ML estimates for possibly hypothetical materials

formula	symmetry	functional	remark	result
Rh2Ge–Si(111) interface, with interfacial Se	-	ML-r2SCAN with HSE06 band edges	this method failed a lab check	electron barrier 0.48 eV
InAs0.75Sb0.25/GaAs0.125Sb0.875 interface grown on InSb(001)	-	ML-HSE06 with spin–orbit coupling	this method failed a lab check	hole barrier from the first layer into the second -0.32 eV
NaY2Al7C7	P6_3/mmc, #194	ML-DFT-r2SCAN	without LO-TO splitting	top optical phonon 815 cm-1
SrFe4Si2 (010)	Cmmm, #65	ML-DFT-r2SCAN	-	work function 1.69 eV